compound & space group & theory & n$_{∞}$ \\
\hline
C16H10O5 & Pc & ML-r2SCAN shifted to the HSE06 gap & 1.9 \\
CsK$_{3}$Fe$_{4}$F$_{12}$ & Cm & ML-r2SCAN+U shifted to the HSE06 gap & 1.52 \\